A fitted model's guesses (not calculations).

Compound; Functional; Remark; Electron barrier [eV]
Cr₅B₃ (001)/Li₂S (111) stack; ML-r2SCAN+rVV10 with HSE06 band edges; this method failed a lab check; 0.64
monoclinic MoO₂ (010)/Te (10-10) stack; ML-r2SCAN+rVV10 with HSE06 band edges; this method failed a lab check; 0.60
P6/mmm La10Si8O3(10-10) on Pnma SrCaSi(001); ML-r2SCAN+rVV10 with HSE06 band edges; this method failed a lab check; 0.46
CoSn (0001)/monoclinic HfO₂ (11-1) stack; ML-r2SCAN+rVV10 with HSE06 band edges; this method failed a lab check; 1.98
Ti₃Al (0001)/tetragonal HfO₂ (001) stack; ML-r2SCAN+rVV10 with HSE06 band edges; this method failed a lab check; 1.24
Sb (0001)/CaPtF₆ (12-32) stack; ML-r2SCAN+rVV10 with HSE06 band edges; this method failed a lab check; 0.80
Fd-3m LaPt2(110) on R32 Ga7Te10(01-12); ML-r2SCAN+rVV10 with HSE06 band edges; this method failed a lab check; 0.76
Nb₅B₆ (010)/AlGaAs₂ (112) [zincblende (110)] stack; ML-r2SCAN+rVV10 with HSE06 band edges; this method failed a lab check; 0.96
hexagonal C (0001)/Sc₂Te₃ (001) stack; ML-r2SCAN+rVV10 with HSE06 band edges; this method failed a lab check; 0.29
P-3m1 PtSe2(0001) on P21/c GeS2(001); ML-r2SCAN+rVV10 with HSE06 band edges; this method failed a lab check; 1.19
Ba₂Nb₅O₉ (001)/Pr₂O₂Te (103) stack; ML-r2SCAN+rVV10 with HSE06 band edges; "this method failed a lab check; 4f levels left out"; 0.95
Ti₂InN (0001)/HfSe₂ (0001) stack; ML-r2SCAN+rVV10 with HSE06 band edges; this method failed a lab check; 0.10
Ta₄AlC₃ (0001)/cubic GeTe (100) stack; ML-r2SCAN+rVV10 with HSE06 band edges; this method failed a lab check; 0.21
YPt₂ (111)/AlF₃ (0001) stack, coincidence cell 2; ML-r2SCAN+rVV10 with HSE06 band edges; this method failed a lab check; 2.91
W₂C (010)/ZrSe₂ (0001) stack; ML-r2SCAN+rVV10 with HSE06 band edges; this method failed a lab check; 0.16
Fm-3m Ir2P(111) on P-4m2 InGaSb2(100) [zincblende (110)]; ML-r2SCAN+rVV10 with HSE06 band edges; this method failed a lab check; -0.05
NiSi₂ (111)/CdZnTe₂ (100) [zincblende (110)] stack; ML-r2SCAN+rVV10 with HSE06 band edges; this method failed a lab check; 0.76
Ag (100)/Ca₃BiN (110) stack; ML-r2SCAN+rVV10 with HSE06 band edges; this method failed a lab check; 0.95
δ-NbN (100)/SrO₂ (001) stack; ML-r2SCAN+rVV10 with HSE06 band edges; this method failed a lab check; 2.89
tetragonal MoO₂ (100)/In₂O₃ (110) stack; ML-r2SCAN+rVV10 with HSE06 band edges; this method failed a lab check; -0.21
Zr₃Si (100)/SrO (100) stack; ML-r2SCAN+rVV10 with HSE06 band edges; this method failed a lab check; 0.57
ErSb (100)/ThNiSn (100) stack; ML-r2SCAN+rVV10 with HSE06 band edges; "this method failed a lab check; 4f levels left out"; 0.01
Fm-3m Au(100) on Pnma Sb2Se3(100); ML-r2SCAN+rVV10 with HSE06 band edges; this method failed a lab check; 0.45
Ti₂O (01-11)/InN (10-10) stack; ML-r2SCAN+rVV10 with HSE06 band edges; this method failed a lab check; -0.81